Estimates, from a fitted model

For each compound: ML-estimated thermal conductivity [W/mK]; ML-estimated atomic volume [Å³/atom]; ML-estimated highest phonon frequency [cm⁻¹]; ML-estimated elastic modulus [GPa]
Ca2MnH4(SO5)2 | 1.69, 10.74, 2404, 63
EuS3 | 2.49, 21.8, 443, 61
NiSi0.05Ge0.95Se | 2.88, 16.36, 320, 137
InAs0.14Sb0.86 | 5.6, 33.2, 203, 57
K6Ge2O7 | 1.78, 18.06, 733, 43.0
P2S2O9 | 5.2, 13.02, 1285, 53
MnTiAs | 5.8, 14.81, 324, 180
Cs2MgSnCl8 | 0.63, 29.8, 370, 18.6
Eu5In3O15S | 3.81, 13.00, 820, 151
CsNi3Br7 | 0.95, 27.6, 273, 22.2
Al2Zn6Si3B2O18 | 3.64, 11.06, 1262, 142
Li6CaFe4Sb15 | 1.20, 21.7, 319, 71
Zn2TlTe2 [I4/mmm] | 0.93, 27.7, 192, 39.2
Zn0.95Mg0.05SiAs2 | 10.2, 21.6, 412, 109
TiCoAs | 10.1, 13.64, 328, 242
CdSiSb2 | 4.68, 29.2, 335, 64